Calculated results with some random noise added

At the approximate r2SCAN level, Ru_int with charge +2 in BN in P63/mmc (hexagonal) shows a kinetic barrier to long-range diffusion (within the (0 0 1) plane) of 2.8 eV.
At the approximate r2SCAN level, vanadium diffusing interstitially in ordered zinc-blende InGaAs2 in P-4m2, no. 115 (+2 charge state, unpaired electrons: 3) shows an E_mig within the (0 0 1) plane of 1.25 eV.
According to approximate r2SCAN, P interstitial in charge state -1 in Al2O3 in C2/m (θ-phase) (remark: The lowest form's or the saddle's largest moves, in the smaller cell and then in HSE06, add up to over 0.8 Å, so HSE06's value is less sure) has a migration barrier (along [0 1 0]) of 0.38 eV.
At the approximate r2SCAN level, B migration by the vacancy mechanism in NiSi in Pnma (orthorhombic, on Si's site, paired with a vacancy of Si) shows a kinetic barrier to long-range diffusion (along [0 1 0]) of 0.34 eV.
According to approximate r2SCAN, interstitial Hf, q = +4 in quartz-type GeO2 has a migration energy (along [0 0 1]) of 1.07 eV.
According to approximate HSE06, W migration by the vacancy mechanism in TiO2 in P42/mnm (rutile, on Ti's site, paired with a vacancy of Ti, charge -2) has a rate-limiting migration barrier (along [0 0 1]) of 2.23 eV.
At the approximate r2SCAN level, Pd interstitial in charge state +2 in LiTaO3 in R3c (rhombohedral, unpaired electrons: 2) (remark: If the spin changes on the way, to 0 unpaired electrons, the barrier in r2SCAN could be as low as 1.75 eV; If the spin changes on the way, to 0 unpaired electrons, the barrier in HSE06 could be as low as 1.71 eV) shows a rate-limiting migration barrier (in all three dimensions) of 2.51 eV.
At the approximate r2SCAN level, O migration by the interstitial mechanism in SiC in P63mc (4H, charge 0) shows a migration barrier (within the (0 0 1) plane) of 2.75 eV.
According to approximate r2SCAN, the Ta interstitial, q = +5 in β-Ga2O3 (remark: In r2SCAN a form with the displaced host atom further from the guest, or the host further rearranged, lies up to 0.3 eV below the lowest compact form; The r2SCAN search in 240 sites also met a path whose top is at only about 1.6 eV) has a migration barrier (along [0 1 0]) of 1.63 eV.
At the approximate r2SCAN level, interstitial Br atoms in the -1 charge state in tetragonal SrTiO3 (remark: r2SCAN's barrier changed by +0.34 eV from the smaller supercell to the larger, so it may not be converged in the cell's size) shows an energy barrier for diffusion (excluding formation) (in all three dimensions) of 1.51 eV.
At the approximate r2SCAN level, the Cl interstitial [-1] in zircon, ZrSiO4 (remark: In r2SCAN a form with the displaced host atom further from the guest, or the host further rearranged, lies up to 0.5 eV below the lowest compact form) shows a migration barrier (along [0 0 1]) of 0.1 eV.
At the approximate r2SCAN level, the B_In–V_In complex carrying total charge -3 in In2O3 (bixbyite) shows a rate-limiting migration barrier (in all three dimensions) of 1.91 eV.